Neural-network predictions for real and hypothetical materials (not first-principles results).

orthorhombic KBa2CuMoO7 (Cmce) was studied in ML-r2SCAN meta-GGA, where its shear modulus equals 34.6 GPa.